| formula | space group | system | theory | remark | result |
|---|---|---|---|---|---|
| O6 S1 Ta2 | Pbcn | (Ta_S + S_Ta) defect complex, charge: 0 | ML-r2SCAN meta-GGA | - | ΔE for site exchange of a nearby atom pair 2.81 eV |
| Ca3 O8 P2 | R3̄m | substitutional C on the O site (C(O)) | ML-HSE06 hybrid DFT | further charges may be stable | (+1/0) defect level above the top of the valence band 3.33 eV |
| S2 Si1 Zn2 | Cm | - | ML-r2SCAN meta-GGA | - | predicted electronic band gap 1.33 eV |
| Cu3 Mg2 O12 Sr4 | Fm3̄m | - | ML-HSE06 hybrid DFT | - | predicted electronic band gap 0.00 eV |
| Bi3 Fr1 S6 Sr1 | Pmc2₁ | - | ML-r2SCAN meta-GGA | - | hole effective mass 1.44 mₑ |
| Cu2Pd3Te4 | Cmc21 | - | ML-r2SCAN+rVV10 | - | Drude plasma energy ħΩ_p 3.28 eV |
| amorphous Sc71Se29 oxynitride with 14% N | - | - | ML-r2SCAN meta-GGA | a learned potential made the glass | predicted Eg (with band tails) 2.94 eV |
| 4H-SiC(0001̄) covered by AuCu₃ | - | - | ML-r2SCAN with HSE06 band edges | this method failed a lab check | electron barrier height 1.39 eV |
| a-Sn₀.₃₈In₀.₃₄Ga₀.₂₂W₀.₀₆O₁.₇₈ | - | - | ML-r2SCAN+rVV10 | a learned potential made the glass | ΔE_form -1.85 eV atom⁻¹ |
| HfPt deposited on amorphous Al₂O₃, with 4.5 O/nm² at the interface | - | - | ML-r2SCAN meta-GGA | a learned potential made the glass; this method failed a lab check | effective work function (EWF) 4.13 eV |
| amorphous Ga53Te37Sn10 | - | - | ML-r2SCAN meta-GGA | a learned potential made the glass | εs 21.5 |
| junction between SiGe (Ge fraction 0.1875) and SiGe (Ge fraction 0.0625) (substrate: InP(110)) | - | - | ML-HSE06+SOC | this method failed a lab check | conduction band discontinuity ΔEc (positive if higher in Si₀.₉₃₇₅Ge₀.₀₆₂₅) -0.01 eV |